# Learned estimates of DFT results

crystal  space group  case  theory  remark  result
TiTa₃O₄  Pm3̄m  neutral Ti-site vacancy (VTi), Ti-rich  ML-r²SCAN  -  formation energy E_f 0.31 eV
MnZn₂Ga₂P₄  Pbcm  -  ML-HSE06  -  predicted energy band gap 1.05 eV
amorphous Ta₀.₉Y₀.₁O₁.₇₅N₀.₄₄ on top of 4H-SiC  -  -  ML-r²SCAN with hybrid band edges  a learned potential made the glass; this method failed a lab check  conduction-band offset ΔE_c (Ta₀.₉Y₀.₁O₁.₇₅N₀.₄₄ relative to 4H-SiC) -0.11 eV
Mo₂O₄(As₂O₇)  Pnma  O-site vacancy (VO), in the growth environment that most promotes this defect  ML-r²SCAN with HSE06 band edges  further charges may be stable  midgap formation energy 0.67 eV
Ca₇Al₃N₂  Cmmm  N vacancy migration, path: the easiest  ML-r²SCAN on a learned potential's paths  -  migration barrier E_m 2.05 eV
amorphous Ge₄₃Sb₂₅Ga₂₂S₁₀  -  -  ML-r²SCAN+rVV10  a learned potential made the glass  density 5.29 g/cc
MgS₀.₅Se₀.₂₅Te₀.₂₅–Hg₀.₁₈₇₅Zn₀.₆₈₇₅Mg₀.₁₂₅Se heterointerface, pseudomorphic on InP(110)  -  -  ML-HSE06 + spin-orbit coupling  this method failed a lab check  ΔE_c (Hg₀.₁₈₇₅Zn₀.₆₈₇₅Mg₀.₁₂₅Se relative to MgS₀.₅Se₀.₂₅Te₀.₂₅) -1.08 eV
amorphous Ge₁₆As₃₂Se₃₃Te₁₉  -  -  ML-r²SCAN+D3  a learned potential made the glass  formation energy E_f 0.00 eV/atom
interface between Y₅Si₃ and AlGaSb₂(001)  -  -  ML-r²SCAN with HSE06 band edges  this method failed a lab check  n-type Schottky barrier 0.22 eV
IrO₂(110)–monolayer WSSe (Se side down) interface  -  -  ML-r²SCAN+rVV10  -  energy per unit area to separate the interface into unrelaxed slabs 0.51 J/m²
(114) Ti₅TaSn₂ surface  I4/mmm  -  ML-r²SCAN  -  F adsorption energy (r2SCAN) -2.90 eV
Cu(111) on LiGaO2(100) (β-NaFeO2 structure)  -  -  ML-r²SCAN+rVV10  this method failed a lab check  separation work 1.64 J/m²